Machine-learning estimates, not calculations

When a pair made of a lithium-on-hafnium substitution and the vanadium interstitial in ferroelectric orthorhombic HfO₂ is calculated with ML-predicted HSE, the Eb (> 0 is attractive) for (Li_Hf–vanadiumᵢ)⁴⁻ from Li_Hf³⁻ + vanadiumᵢ¹⁻ is 0.19 eV.
We ran ML-estimated HSE on a pair made of a gallium-site vacancy and a nitrogen interstitial in GaN and found that its Eb (> 0 is attractive) for EF at the VBM is 3.54 eV.
When Mo on Al's site next to Te on O's site in α-Al2O3 (R-3c) is calculated with ML-HSE, the Eb (> 0 is attractive) for neutral pair from neutral constituents is 0.79 eV.
When a pair made of a fluorine-on-carbon substitution and an antimony-on-carbon substitution in 4H-SiC (P6₃mc) is calculated with ML-predicted HSE, the Eb (> 0 is attractive) for (F_C–Sb_C)⁴⁺ from F_C³⁺ + Sb_C¹⁺ is -0.71 eV.